Neural-network predictions for known or invented materials:

| Compound | Space group | System | Theory | Remark | Result |
|---|---|---|---|---|---|
| interface between TiZn3 and Si(110), with segregated N | - | - | ML-r²SCAN | - | interface energy 0.2 J m-2 |
| BaMg2Se3 | Immm | - | ML-HSE | - | estimated energy band gap 2.4 eV |
| YLaPdZn | F-43m, no. 216 | - | ML-r²SCAN | - | estimated energy band gap 0.0 eV |
| hexagonal Mg(0001) on top of cubic GaAs(110) | - | - | ML-r2SCAN+rVV10 | this method failed a lab check | W_sep 1.0 J m-2 |
| Ag0.5K0.5TaO3/Pb0.5Ba0.5ZrO3 heterostructure on BaSnO3(001) | - | - | an ML model of a dielectric-dependent hybrid + SOC | this method failed a lab check | conduction band step from K0.5Ag0.5TaO3 to Ba0.5Pb0.5ZrO3 1.2 eV |
| cubic YMg(110)/rock-salt MgO(100) | - | - | ML-r2SCAN+rVV10 with HSE06 band edges | this method failed a lab check | n-SBH 2.0 eV |
| In0.625Al0.375As0.875P0.125/In0.25Al0.0625Ga0.6875P heterostructure on In0.082Ga0.918As(001) | - | - | ML-HSE06 + SOC | this method failed a lab check | valence band step from In0.25Al0.0625Ga0.6875P to In0.625Al0.375As0.875P0.125 0.3 eV |
| Mg2OF3 | Imma, no. 74 | - | ML-r2SCAN+U | without LO-TO splitting | highest optical phonon frequency at Γ 828 1/cm |
| CsF | Fm-3m | (331) surface, from the bulk band edges | ML-HSE | - | ionization potential 6.7 eV |
| LaCrWO6 | P-31c, no. 163 | - | ML-r2SCAN+U and HSE06 | - | ε(0) 25 |
| cubic NiAl(110)/cubic CaS(100) | - | - | ML-r2SCAN+rVV10 with HSE06 band edges | this method failed a lab check | n-SBH 1.1 eV |
| TiFe3Pd12 | Cmmm, no. 65 | - | ML-r²SCAN | - | free-carrier plasma frequency 3.5 eV |
| Pm-3m Ti3AlC(100) on F-43m InP(110), fit 2 | - | - | ML-r2SCAN+rVV10 | this method failed a lab check | W_sep 2.0 J m-2 |
| Ca2Cr3RuGa3Ge | Pbam, no. 55 | - | ML-r²SCAN | - | shear modulus 51 GPa |
| interface between VGe2 and ZnS(001) | - | - | ML-r²SCAN | - | interface energy 1.1 J m-2 |
| amorphous SiO2/HfO2 stack with a layer of boron oxide at a cation areal density of 3.6×10¹⁴ cm⁻² | - | - | ML-r²SCAN | a learned potential made the glass; this method failed a lab check; the HfO2 is largely crystalline | ΔVT -0.14 V |
| interface between TaNi2Ga and ZnO(0001) | - | - | ML-r2SCAN with HSE06 band edges | this method failed a lab check | n-SBH -0.7 eV |
| monolayer BiOCl on Ti(0001) | - | - | ML-r2SCAN+rVV10 with HSE06 band edges | this method failed a lab check | n-SBH 0.7 eV |
| Sb2AsSe2 | C2/m | (100) surface, from the bulk band edges | ML-r2SCAN+rVV10 | - | ionization potential 4.6 eV |
| Ba3Ir4Ge4 | Immm, no. 71 | neutral iridium vacancy (V_Ir), Ir-rich limit | ML-r²SCAN | - | energy of formation 0.6 eV |
| CaZrO3/LaSc0.5Al0.5O3 heterostructure on Sr0.5Pb0.5TiO3(001) | - | - | an ML model of a dielectric-dependent hybrid + SOC | this method failed a lab check | valence band step from LaAl0.5Sc0.5O3 to CaZrO3 -0.4 eV |
| Pm-3m SrTl(100) on Pnma LaYO3(100), fit 2 | - | - | ML-r2SCAN+rVV10 | this method failed a lab check | W_sep 1.0 J m-2 |
| RbLa2CuSeS3 | Cmcm, no. 63 | - | ML-r2SCAN+rVV10 | - | electron band mass 0.8 mₑ |
| Zr2CuP | P2_1/m, no. 11 | - | ML-r²SCAN | - | free-carrier plasma frequency 3.6 eV |